Estimated by a model fitted to DFT

* tetragonal KGa3(112)/SiC(100) (F-43m) interface: surrogate r2SCAN+rVV10 work per unit area to separate the interface into two free surfaces 3.07 J/m²
* rhombohedral PtTe(0001)/fcc Co(110) interface: surrogate r2SCAN+rVV10 work per unit area to separate the interface into two free surfaces 2.12 J/m²
* orthorhombic BaBr2(001)/rhombohedral Al4C3(0001) interface: surrogate r2SCAN+rVV10 work per unit area to separate the interface into two free surfaces 0.41 J/m²
* rock-salt ThSe(100)/hexagonal InN(11-20) interface: surrogate r2SCAN+rVV10 (remark: this method failed a lab check: work of separation) work per unit area to separate the interface into two free surfaces 2.57 J/m²
* cubic YPd3(100)/tetragonal Cu2CdSiTe4(001) interface: surrogate r2SCAN+rVV10 (remark: this method failed a lab check: work of separation) work per unit area to separate the interface into two free surfaces 1.68 J/m²
* cubic HoTl(100)/cubic AlP(100) interface: surrogate r2SCAN+rVV10 (remark: this method failed a lab check: work of separation) work per unit area to separate the interface into two free surfaces 2.73 J/m²
* Mo(110) on an OsO2(101) substrate: surrogate r2SCAN+rVV10 (remark: this method has passed no lab check, and failed one on pairs that react) reversible work per unit area to separate the interface into two free surfaces 4.38 J/m²
* P63/mmc Cd(0001) on Fd-3m ZrW2(100): surrogate r2SCAN+rVV10 work per unit area to separate the interface into two free surfaces 2.98 J/m²
* cubic Co2MnSi(110)/cubic Cu3VS4(110) interface: surrogate r2SCAN+rVV10 (remark: this method failed a lab check: work of separation) work per unit area to separate the interface into two free surfaces 1.6 J/m²
* cubic SrTl(100)/fcc Pd(110) interface: surrogate r2SCAN+rVV10 work per unit area to separate the interface into two free surfaces 3.47 J/m²
* monoclinic TaAs2(10-1)/1T-PtTe2(0001) interface: surrogate r2SCAN+rVV10 work per unit area to separate the interface into two free surfaces 0.51 J/m²
* chalcopyrite MgGeP2(001)/tetragonal K2MgH4(001) interface: surrogate r2SCAN+rVV10 work per unit area to separate the interface into two free surfaces 1.12 J/m²
* β-Ta2N(10-10)/rutile RuO2(100) interface: surrogate r2SCAN+rVV10 work per unit area to separate the interface into two free surfaces 4.2 J/m²
* hexagonal WC(10-11)/hexagonal Zn(0001) interface: surrogate r2SCAN+rVV10 work per unit area to separate the interface into two free surfaces 2.8 J/m²
* hexagonal PtSn(10-10)/cubic CdS(100) interface: surrogate r2SCAN+rVV10 (remark: this method failed a lab check: work of separation) work per unit area to separate the interface into two free surfaces 1.09 J/m²
* fcc Ac(110)/phase III KNO3(11-20) interface: surrogate r2SCAN+rVV10 (remark: this method failed a lab check: work of separation) work per unit area to separate the interface into two free surfaces 1.09 J/m²